Machine-learning estimates, not calculations

I-42m V3S(100) on P4/nmm BaZrN2(001)
functional: ML-r2SCAN+rVV10
remark: this method failed a lab check: work of separation
work of separation: 1.79 J/m²

I4/mmm TiAl3(112) on Fm-3m Cu(111)
functional: ML-r2SCAN+rVV10
work of separation: 3.19 J/m²

ZrPtGe(001)/BeTe(100) junction
functional: ML-r2SCAN+rVV10
remark: this method failed a lab check: work of separation
work of separation: 1.56 J/m²

P63/mmc Ti(10-11) on R-3c Ni3C(10-14)
functional: ML-r2SCAN+rVV10
work of separation: 5.67 J/m²